Compound  Theory  Remark  Unrelaxed work of separation [J/m²]
interface between largely disordered NiY and a-HfO<sub>2</sub>  ML-r2SCAN  a learned potential made the glass  3.88
crystalline Pt3MoN4 on amorphous ZrO2 with 2 O/nm² between them  ML-r2SCAN  a learned potential made the glass  3.00
interface between largely disordered SrNi and a-ZrO<sub>2</sub>  ML-r2SCAN  a learned potential made the glass  3.30
interface between largely disordered MgIn and a-HfO<sub>2</sub>  ML-r2SCAN  a learned potential made the glass  1.93
interface between AgPt and a-Al<sub>2</sub>O<sub>3</sub>, with 7 interfacial O atoms per nm²  ML-r2SCAN  a learned potential made the glass  2.14
interface between Nb<sub>3</sub>La and a-ZrO<sub>2</sub>  ML-r2SCAN  a learned potential made the glass  3.05
interface between largely disordered TlCd and a-HfO<sub>2</sub>, with 7 interfacial O atoms per nm²  ML-r2SCAN  a learned potential made the glass  3.03
interface between Ir<sub>3</sub>Co and a-HfO<sub>2</sub>  ML-r2SCAN  a learned potential made the glass  1.97